melt-quenched amorphous Sb$_{32}$Pb$_{7}$S$_{45}$Se$_{16}$ by ML-r2SCAN (remark: a learned potential made the glass) => static relative permittivity ε$_{r}$ 24.3
melt-quenched amorphous S$_{49}$Ag$_{28}$Se$_{23}$ by ML-r²SCAN+rVV10 (remark: a learned potential made the glass) => E 27.9 GPa
AlP/GaAs0.75P0.25 on GaAs(001) by ML-HSE06+SOC (remark: this method failed a lab check) => E$_{c}$(second layer) - E$_{c}$(first layer) 0.47 eV
Fe$_{3}$Se (010) surface [Cmc2$_{1}$] by ML-r2SCAN => surface energy γ 0.20 J/m^2
omega-Ti, dilute-limit Cu incorporation by ML-r2SCAN => ΔH$_{sol}$ (elemental solute reference) 0.43 eV
InSiTe3 [P-31m], Si vacancy by ML-HSE06 (remark: further charges may be stable) => (0/−1) charge transition level above the VBM 0.78 eV
K2LiZrTa2S6 [P-1], neutral S vacancy, S-rich by ML-r2SCAN => formation enthalpy 4.11 eV
β-Al$_{0.25}$In$_{0.25}$Ga$_{1.5}$O$_{3}$/β-(Al$_{x}$Ga$_{1-x}$)$_{2}$O$_{3}$ (x = 0.75) heterojunction (substrate: β-Ga$_{2}$O$_{3}$(001)) by an ML model of a dielectric-dependent hybrid+SOC (remark: this method failed a lab check) => E$_{v}$(first layer) - E$_{v}$(second layer) 0.29 eV
melt-quenched amorphous 66.3SiO$_{2}$–19Y$_{2}$O$_{3}$–11TiO$_{2}$–3.7Ta$_{2}$O$_{5}$ (mol%) by ML-r2SCAN (remark: a learned potential made the glass) => predicted E$_{g}$ including tail states 3.49 eV
ScW/a-SiO$_{2}$ by ML-r2SCAN (remark: a learned potential made the glass; this method failed a lab check) => gate electrode EWF 3.32 eV
CsRb2LuNb2O8 [Cc], Th on Lu's site by ML-r²SCAN with HSE06 band edges (remark: further charges may be stable) => (0/−1) charge transition level above the VBM 5.47 eV
melt-quenched amorphous 42.6Y$_{2}$O$_{3}$–36.1SiO$_{2}$–11.5Al$_{2}$O$_{3}$–9.8Ta$_{2}$O$_{5}$ (mol%) by an ML model of a learned potential => mass per unit volume 4.80 g/cm3
Tb3Pd4Sn4 [Immm], (121) surface by ML-r2SCAN => adsorption energy E$_{ads}$ of H at the r2SCAN level -0.34 eV
CrNiRhIr [P2/m] by ML-r2SCAN => predicted E$_{g}$ 0.00 eV
Hf$_{2}$Rh$_{3}$Al [C222$_{1}$] by ML-r2SCAN => intraband plasma frequency 2.78 eV
CdBeSe$_{2}$ [I$\bar{4}$2d], V$_{Se}$, defect formation energy minimized over growth conditions by ML-r²SCAN with HSE06 band edges (remark: further charges may be stable) => ΔH$_{f}$ (E$_{F}$ = E$_{VBM}$ + E$_{g}$/2) 1.71 eV
Pnma SrZnO2(100) on C2/c YNbO4(22-1) by ML-r²SCAN+rVV10 with HSE06 band edges => E$_{v}$(film) - E$_{v}$(substrate) 1.44 eV
ScRhSb [F-43m] by ML-r2SCAN => intraband plasma frequency 4.46 eV
Na$_{4}$Ag$_{2}$BiP [Amm2] by ML-r2SCAN => total (electronic + ionic) dielectric constant 17.1
InP/Al$_{0.4375}$Ga$_{0.5625}$As$_{0.5625}$Sb$_{0.4375}$ heterojunction (substrate: AlSb(001)) by ML-HSE06+SOC (remark: this method failed a lab check) => E$_{c}$(second layer) - E$_{c}$(first layer) 0.37 eV
LaNiPt$_{2}$Al$_{4}$ [R$\bar{3}$m] by ML-r2SCAN => intraband plasma frequency 4.58 eV
LaAl$_{x}$Y$_{1-x}$O$_{3}$ (x = 0.5)/KNbO$_{3}$ heterojunction (substrate: KSbO$_{3}$(001)) by an ML model of a dielectric-dependent hybrid+SOC (remark: this method failed a lab check) => E$_{c}$(second layer) - E$_{c}$(first layer) -3.67 eV
Tl$_{2}$Sr$_{2}$O$_{5}$ [Cmc2$_{1}$] by ML-r2SCAN => formation energy from the elements -1.83 eV/atom
BaTiO$_{3}$(110) [P4mm] deposited on SiS$_{2}$(010) [Ibam] by ML-r²SCAN+rVV10 with HSE06 band edges => E$_{v}$(film) - E$_{v}$(substrate) 0.18 eV